# Surrogate-model predictions for real and hypothetical materials (not simulated directly)

At the ML-r2SCAN+rVV10 level, Lu3Co3C2Br10 in C2/c shows an effective hole mass of 11.4 m₀.